{"compound": "CuHVO₄ (101̄1) surface", "space_group": "No. 148", "system": "from the bulk band edges", "method": "ML-r2SCAN meta-GGA", "IP [eV]": 7.48}